Surrogate-model predictions

estimated HSE06 run on zinc-blende SiGe in F-43m, C on Si's site next to interstitial Na, an ordered alloy (remark: shallow levels aren't counted) finished: transition level (+/-) above Ev = 1.05 eV
ML-estimated HSE06 run on monoclinic HfO2, Li_i-H_i associate (remark: shallow levels aren't counted) finished: transition level (2+/0) above Ev = 3.71 eV
surrogate HSE06 run on rutile SnO2, H_i-C_Sn associate (remark: shallow levels aren't counted) finished: double donor level (2+/+) above Ev = 0.05 eV
estimated HSE06 run on 2H-MoS2 in P6_3/mmc, Fe_i-Cl_S associate (remark: shallow levels aren't counted) finished: donor level (+/0) above Ev = 1.21 eV
ML-predicted HSE06 run on 4H-SiC, Sr_C-Mg_Si associate (remark: shallow levels aren't counted) finished: transition level (2+/0) above Ev = 1.05 eV
surrogate HSE06 run on CuAu-I ordered In0.5Ga0.5As, Sn_Ga-Na_Ga associate, alloy in an ordered configuration (remark: shallow levels aren't counted) finished: acceptor level (0/-) above Ev = 0.01 eV
estimated HSE06 run on wurtzite AlN, H_i-Ta_Al associate (remark: shallow levels aren't counted) finished: donor level (+/0) above Ev = 4.31 eV
ML-HSE06 run on InGaZnO4 in P2/m, Fe on Ga's site next to a vacancy of Ga, an ordered alloy (remark: shallow levels aren't counted) finished: double donor level (2+/+) above Ev = 0.18 eV